ML-r2SCAN predicts that LuHf2ZrGa2N7 (space group R3m) has a shear modulus of 109 GPa.